Surrogate-model predictions

1. Fd-3m ZrW2(110) on Pnnm Zr2Se(100): surrogate r2SCAN+rVV10 work of interfacial separation 2.81 J/m²
2. BeO(101̄0) [P6₃mc] grown on La₄O₄Se₃(100) [Amm2]: surrogate r2SCAN+rVV10 work of interfacial separation 0.65 J/m²
3. Cr₂AlC(0001) [P6₃/mmc] grown on PtCoO₂(0001) [R3̄m]: surrogate r2SCAN+rVV10 work of interfacial separation 7.55 J/m²
4. HoRh(111) [Pm3̄m] grown on WS₂(0001) [P6₃/mmc]: surrogate r2SCAN+rVV10 (remark: this method failed a lab check: work of separation) work of interfacial separation 1.3 J/m²
5. Rb₂SnCl₆(100) [Fm3̄m] grown on BaS₃(100) [P4̄2₁m]: surrogate r2SCAN+rVV10 work of interfacial separation 0.31 J/m²
6. Ca(111) [Fm3̄m] grown on SrZn₂P₂(0001) [P3̄m1]: surrogate r2SCAN+rVV10 (remark: this method failed a lab check: work of separation) work of interfacial separation 1.69 J/m²
7. Ni₂Si(100) [Pnma] grown on BaPd(010) [Cmcm]: surrogate r2SCAN+rVV10 work of interfacial separation 1.81 J/m²
8. Zr₂InN(101̄0) [P6₃/mmc] grown on HfS₂(0001) [P3̄m1]: surrogate r2SCAN+rVV10 (remark: this method failed a lab check: work of separation) work of interfacial separation 1.16 J/m²
9. Nb₂GaC(0001) [P6₃/mmc] grown on Nb(100) [Im3̄m]: surrogate r2SCAN+rVV10 work of interfacial separation 4.23 J/m²
10. SrGd₂O₄(001) [Pnma] grown on CaZn₂P₂(0001) [P3̄m1]: surrogate r2SCAN+rVV10 work of interfacial separation 0.74 J/m²
11. Ta₃AlC₂(0001) [P6₃/mmc] grown on LaMg₃(100) [Fm3̄m]: surrogate r2SCAN+rVV10 work of interfacial separation 2.53 J/m²
12. Ni(111) on TiO2(110) (rutile structure): surrogate r2SCAN+rVV10 (remark: this method failed a lab check: a work of adhesion's change between two substrates) work of separation (WoS) 1.49 J/m²
13. V₃Si(100) [Pm3̄n] grown on TiAl₃(112) [I4/mmm]: surrogate r2SCAN+rVV10 work of interfacial separation 3.64 J/m²
14. KMgH₃(110) [Pm3̄m] grown on MoO₃(100) [Pnma]: surrogate r2SCAN+rVV10 work of interfacial separation 0.58 J/m²
15. TaN(101̄0) [P6̄m2] grown on MoTe₂(0001) [P6₃/mmc]: surrogate r2SCAN+rVV10 (remark: this method failed a lab check: work of separation) work of interfacial separation 0.54 J/m²
16. ScSb(100) [Fm3̄m] grown on Ca₃PN(100) [Pm3̄m]: surrogate r2SCAN+rVV10 (remark: this method failed a lab check: work of separation) work of interfacial separation 1.22 J/m²